Surrogate-model predictions

With estimated HSE, we obtain for the As–As complex ($\mathrm{As_{N}}$–$\mathrm{As_{N}}$) in AlN (remark: shallow levels aren't counted) a (+/0) charge transition level above the VBM of 1.97 eV.